| Compound | Theory | Remark | n-type barrier height [eV] |
|---|---|---|---|
| film of cubic Sc3InN(100) on orthorhombic Ba2ZnAs2(010) | ML-r²SCAN+rVV10 with HSE06 band edges | this method failed a lab check | 0.11 |
| film of tetragonal Zr2Ni(110) on orthorhombic MoO3(100) | ML-r²SCAN+rVV10 with HSE06 band edges | this method failed a lab check | 0.13 |